All results below come from a machine-learned surrogate that estimates what the named method would give; none is a calculation or measurement. Some random noise has been added.

Here the segregation energy per dopant atom for one Sc atom in an interstitial position at the interface of Si(001) with an overlayer of Ca (remark: an idealized interface) is given by ML-r2SCAN as -0.86 eV.
The stepwise interstitial binding energy obtained with ML-HSE06 for a single Cu interstitial added to a dopant-vacancy complex of composition S4V in silicon (remark: all defects neutral) is 0.8 eV.
Q: What is the ML-r2SCAN solute segregation energy (energy with the dopant at its preferred interface site less that with it in the semiconductor) for an extra Pt atom between lattice sites located at the Si(001)/Mo3Ge boundary (remark: an idealized interface)? A: -3.14 eV.
The table lists the ML-HSE06 neutral-state binding energy for the 1NN complex of Sn substituting for Ge with a single Hf interstitial in SiGe, ordered as zinc blende (the real alloy is random) as 0.45 eV.
For Ge (Fd-3m) containing interstitial Ti attached to a vacancy whose nearest neighbours include one Te (remark: all defects neutral), the interstitial trapping energy at the ML-HSE06 level of theory is 2.97 eV.
The ML-r2SCAN segregation energy (minimum dopant energy over interface sites minus its energy within the semiconductor) for one Mn atom in an interstitial position at the Ge(111) face beneath a layer of MoSi2 (MoSi2 type) (remark: an idealized interface) is -3.4 eV.
ML-HSE06 | Hf substituting for Ge adjacent to H on the Si sublattice in SiGe (F-43m) | binding energy (drop in energy from two distant neutral defects to one neutral pair) | about 2.14 eV
